Surrogate-model predictions

Crystal  Symmetry  Case  Method  Result
zinc-blende GaAs  F$\bar{4}$3m, No. 216  interstitial F adjacent to interstitial Li (F$_{i}$–Li$_{i}$)  ML-estimated HSE06  E$_b$ (positive means attraction) for neutral pair from neutral constituents 1.79 eV
diamond cubic Si  Fd$\bar{3}$m, No. 227  substitutional Pd dopant adjacent to interstitial Co (Pd$_{Si}$–Co$_{i}$)  ML-HSE06  E$_b$ (positive means attraction) for Pd$_{Si}^{1-}$ + Co$_{i}^{0}$ -> (Pd$_{Si}$–Co$_{i}$)$^{1-}$ 1.17 eV
α-quartz SiO$_2$  -  Si monovacancy adjacent to interstitial vanadium  ML-predicted HSE06  E$_b$ (positive means attraction) for p-type limit, E$_F$ = E$_v$ 3.24 eV
beta-Ga$_2$O$_3$  C2/m, No. 12  C incorporated on the Ga sublattice adjacent to Si incorporated on the Ga sublattice (C$_{Ga}$–Si$_{Ga}$)  ML-estimated HSE06  E$_b$ (positive means attraction) for C$_{Ga}^{2+}$ + Si$_{Ga}^{1+}$ -> (C$_{Ga}$–Si$_{Ga}$)$^{3+}$ -0.17 eV
2H-WSe$_2$  P6$_3$/mmc, No. 194  In incorporated on the W sublattice adjacent to Li incorporated on the W sublattice (In$_{W}$–Li$_{W}$)  ML-predicted HSE06  E$_b$ (positive means attraction) for n-type limit, E$_F$ = E$_c$ -1.22 eV
wurtzite GaN  P63mc  interstitial F next to interstitial O  estimated HSE06  E$_b$ (positive means attraction) for p-type limit, E$_F$ = E$_v$ 0.92 eV
zinc-blende AlAs  F-43m  Mg on Al's site next to Mg on Al's site  estimated HSE06  E$_b$ (positive means attraction) for neutral pair from neutral constituents -0.06 eV
ZnGaInO$_4$  P2/m, No. 10  B incorporated on the In sublattice adjacent to Si incorporated on the Ga sublattice (B$_{In}$–Si$_{Ga}$), atomically ordered alloy  ML-HSE06  E$_b$ (positive means attraction) for neutral pair from neutral constituents 0.17 eV
4H-SiC  P63mc  B on C's site next to Mg on Si's site  estimated HSE06  E$_b$ (positive means attraction) for B$_{C}^{1-}$ + Mg$_{Si}^{1-}$ -> (B$_{C}$–Mg$_{Si}$)$^{2-}$ 0.07 eV
monoclinic HfO$_2$  -  Sr incorporated on the Hf sublattice adjacent to interstitial Co (Sr$_{Hf}$–Co$_{i}$)  surrogate HSE06  E$_b$ (positive means attraction) for Sr$_{Hf}^{2-}$ + Co$_{i}^{2+}$ -> (Sr$_{Hf}$–Co$_{i}$)$^{0}$ 1.3 eV
monoclinic ZrO2  P21/c  P on Zr's site next to Sr on Zr's site  ML-predicted HSE06  E$_b$ (positive means attraction) for P$_{Zr}^{1-}$ + Sr$_{Zr}^{2-}$ -> (P$_{Zr}$–Sr$_{Zr}$)$^{3-}$ 0.24 eV
zinc-blende Si$_{0.5}$Ge$_{0.5}$  -  interstitial H adjacent to a native Si interstitial (H$_{i}$–Si$_{i}$), atomically ordered alloy  ML-estimated HSE06  E$_b$ (positive means attraction) for p-type limit, E$_F$ = E$_v$ 1.07 eV